Calculated results with some random noise added

{"compound": "ZrO2", "space_group": "P21/c", "system": "Sb_i carrying total charge -1, monoclinic", "method": "approximate HSE06", "kinetic barrier to long-range diffusion (within the (1 0 0) plane) [eV]": 1.32}
{"compound": "HfO2", "space_group": "Pca21", "system": "Ag atom at an interstitial site in charge state 0, polar orthorhombic, unpaired electrons: 1", "method": "approximate r2SCAN", "migration barrier (along [0 0 1]) [eV]": 1.16}